Crystal & Space group & Case & Method & Remark & Result \\
\hline
La & P63/mmc & dilute Po solute & ML-r2SCAN & - & enthalpy of dissolution of the solute from its elemental form -2.0 eV \\
tetragonal GeO₂(110) deposited on hexagonal AlN(11-20) & - & - & ML-r2SCAN+rVV10 & this method failed a lab check & work of separation 1.3 J m⁻² \\
CuPd(110) on K-terminated KMgF₃(001) & - & - & ML-r2SCAN+rVV10 with HSE06 band edges & - & n-type SBH 5.6 eV \\
rhombohedral MgCdS₂(11-20) surface & R3m & from the bulk band edges & ML-r2SCAN+rVV10 & - & E_vac − E_VBM 6.4 eV \\
Cu₃Au(111) on HfN(110) & - & - & ML-r2SCAN+rVV10 & this method failed a lab check & work of separation 3.0 J m⁻² \\
non-crystalline Co₀.₇₃Zr₀.₀₇B₀.₂ & - & - & ML-r2SCAN & a learned potential made the glass & volumetric mass density 8.2 g/cc \\
tetragonal tin & I4₁/amd & isolated Ta solute atom & ML-r2SCAN & - & enthalpy of dissolution of the solute from its elemental form 2.2 eV \\
trigonal CaO₂H₂(0001) on top of cubic Si(110), lattice match 4 & - & - & ML-r2SCAN+rVV10 with HSE06 band edges & - & valence band offset of CaO₂H₂ with respect to Si -0.9 eV \\
cubic SrSe(100) deposited on tetragonal AlGaAs₂(100) [zincblende (110)] & - & - & ML-r2SCAN+rVV10 & this method failed a lab check & work of separation 0.4 J m⁻² \\
rhombohedral Na₂Li₃Cl₅O₂₀ & R3 & - & ML-r2SCAN & - & static εr 5.3 \\
amorphous Fe43B22Co29Y6 & - & - & ML-r2SCAN & a learned potential made the glass & formation energy E_f 0.0 eV atom⁻¹ \\
Hg0.5Zn0.5S/In0.125Ga0.875As0.5625P0.4375 on InP(110) & - & - & ML-HSE06 + SOC & this method failed a lab check & conduction band offset of In₀.₁₂₅Ga₀.₈₇₅As₀.₅₆₂₅P₀.₄₃₇₅ with respect to Hg₀.₅Zn₀.₅S 0.4 eV \\
Al₀.₂₅Ga₀.₇₅As₀.₁₈₇₅P₀.₈₁₂₅/Al₀.₃₇₅Ga₀.₆₂₅As₀.₀₆₂₅P₀.₉₃₇₅ interface, coherently strained to (001)-oriented In₀.₆₈₇₅Ga₀.₃₁₂₅As & - & - & ML-HSE06 + SOC & this method failed a lab check & conduction band offset of Al₀.₃₇₅Ga₀.₆₂₅As₀.₀₆₂₅P₀.₉₃₇₅ with respect to Al₀.₂₅Ga₀.₇₅As₀.₁₈₇₅P₀.₈₁₂₅ 0.0 eV \\
In0.3125Ga0.6875N/Cd0.0625Zn0.9375O on GaN(10−10) & - & - & ML-HSE06 + SOC & this method failed a lab check & valence band offset of In₀.₃₁₂₅Ga₀.₆₈₇₅N with respect to Cd₀.₀₆₂₅Zn₀.₉₃₇₅O 0.2 eV \\
triclinic CsTiSeS₂ & P-1 & point defect V(Ti), in the growth limit that most favours this defect & ML-r2SCAN with HSE06 band edges & further charges may be stable & energy of defect formation with the Fermi level at the gap centre 1.3 eV \\
LiPF6 & R-3 & - & ML-r2SCAN & without LO-TO splitting & ω_max(Γ) 808 cm^-1 \\